Compound & Space group & Theory & Remark & Result \\
\hline
AlHf4C2 & Cmcm & ML-r2SCAN, quasi-harmonic to first order & - & r2SCAN-calculated average linear thermal expansivity at T = 300 K 6.3 10⁻⁶/K \\
Sn2Co5Te6O24 & P-4m2 & ML-r2SCAN+U+rVV10 & - & electron band mass 1.30 m_e \\
crystalline NiTc gate on HfSiO4 & - & ML-r2SCAN meta-GGA & a learned potential made the glass & unrelaxed work of adhesion 1.31 J m-2 \\
Pd(F) alloy at 650 K & - & ML-r2SCAN meta-GGA & - & free energy change per solute atom on segregation from the bulk to grain boundaries -0.69 eV \\